Output of a DFT surrogate for known or invented materials (not simulated directly)

Calculations on Ga$_{0.44}$Al$_{0.38}$W$_{0.18}$O$_{1.77}$ glass with ML-r2SCAN+rVV10 (remark: a learned potential made the glass) yield an elastic modulus (E) of 91 GPa.
With ML-r2SCAN+rVV10, we obtain for Sn$_{0.42}$Y$_{0.22}$Al$_{0.21}$In$_{0.15}$O$_{1.71}$ glass (remark: a learned potential made the glass) an elastic modulus (E) of 126 GPa.
With ML-r2SCAN+rVV10, we obtain for Sn$_{0.5}$Ge$_{0.41}$In$_{0.09}$O$_{1.96}$ glass (remark: a learned potential made the glass) an elastic modulus (E) of 98 GPa.
With ML-r2SCAN+rVV10, we obtain for Se$_{0.79}$Al$_{0.21}$ glass (remark: a learned potential made the glass) an elastic modulus (E) of 18.3 GPa.
Calculations on amorphous Ag6In6Se80S8 with ML-r2SCAN+rVV10 (remark: a learned potential made the glass) yield an elastic modulus (E) of 17.6 GPa.
Calculations on amorphous C61N17Si22 at 2.348 g/cm³ with ML-r2SCAN+rVV10 (remark: a learned potential made the glass) yield an elastic modulus (E) of 194 GPa.
Calculations on In$_{0.57}$Si$_{0.43}$ glass with ML-r2SCAN+rVV10 (remark: a learned potential made the glass) yield an elastic modulus (E) of 56 GPa.
Calculations on amorphous Co45Fe27B28 with ML-r2SCAN (remark: a learned potential made the glass; the modulus is about 15% above a fully relaxed glass's) yield an elastic modulus (E) of 198 GPa.
Calculations on Ge$_{0.35}$Nb$_{0.34}$Ti$_{0.22}$Al$_{0.09}$O$_{2.12}$ glass with ML-r2SCAN+rVV10 (remark: a learned potential made the glass) yield an elastic modulus (E) of 70 GPa.
With ML-r2SCAN+rVV10, we obtain for amorphous In91As9 oxide (remark: a learned potential made the glass) an elastic modulus (E) of 105 GPa.
Calculations on amorphous La32Ti27Ni24Ba17 oxide with ML-r2SCAN+rVV10 (remark: a learned potential made the glass) yield an elastic modulus (E) of 75 GPa.
Calculations on N$_{0.56}$As$_{0.44}$ glass (mass density 2.342 g cm⁻³) with ML-r2SCAN+rVV10 (remark: a learned potential made the glass) yield an elastic modulus (E) of 86 GPa.
With ML-r2SCAN+rVV10, we obtain for boron-hydrogen glass (85 at.% B and 15 at.% H, mass density 2.425 g cm⁻³) (remark: a learned potential made the glass) an elastic modulus (E) of 384 GPa.
With ML-r2SCAN+rVV10, we obtain for tantalum yttrium hafnium oxynitride glass (Y/(Ta+Y+Hf) = 0.21, Hf/(Ta+Y+Hf) = 0.14, N/(N+O) = 0.26) (remark: a learned potential made the glass) an elastic modulus (E) of 126 GPa.
Calculations on amorphous Ni50Ti29Al21 with ML-r2SCAN (remark: a learned potential made the glass; the modulus is about 15% above a fully relaxed glass's) yield an elastic modulus (E) of 127 GPa.
Calculations on Ti$_{0.45}$Nb$_{0.29}$Hf$_{0.26}$O$_{2.15}$ glass with ML-r2SCAN+rVV10 (remark: a learned potential made the glass) yield an elastic modulus (E) of 112 GPa.
Calculations on Te$_{0.84}$Sn$_{0.16}$ glass with ML-r2SCAN+rVV10 (remark: a learned potential made the glass) yield an elastic modulus (E) of 21.7 GPa.
Calculations on Al$_{0.55}$Ba$_{0.24}$B$_{0.14}$Si$_{0.07}$O$_{1.42}$ glass with ML-r2SCAN+rVV10 (remark: a learned potential made the glass) yield an elastic modulus (E) of 67 GPa.
With ML-r2SCAN+rVV10, we obtain for amorphous Ge62As7Sn10Te21 (remark: a learned potential made the glass) an elastic modulus (E) of 50.9 GPa.
Calculations on Fe$_{0.64}$Nb$_{0.15}$Si$_{0.14}$B$_{0.07}$ glass with ML-r2SCAN (remark: a learned potential made the glass; the modulus is about 15% above a fully relaxed glass's) yield an elastic modulus (E) of 156 GPa.
Calculations on Ti$_{0.58}$B$_{0.31}$Si$_{0.11}$O$_{1.85}$ glass with ML-r2SCAN+rVV10 (remark: a learned potential made the glass) yield an elastic modulus (E) of 82 GPa.
With ML-r2SCAN+rVV10, we obtain for amorphous Sn48Ga23Zn21Si8 oxide (remark: a learned potential made the glass) an elastic modulus (E) of 116 GPa.
Calculations on Ta$_{0.5}$La$_{0.24}$Bi$_{0.15}$Hf$_{0.11}$O$_{2.06}$ glass with ML-r2SCAN+rVV10 (remark: a learned potential made the glass) yield an elastic modulus (E) of 86 GPa.
Calculations on Se$_{0.65}$W$_{0.16}$Sb$_{0.1}$S$_{0.09}$ glass with ML-r2SCAN+rVV10 (remark: a learned potential made the glass) yield an elastic modulus (E) of 21.9 GPa.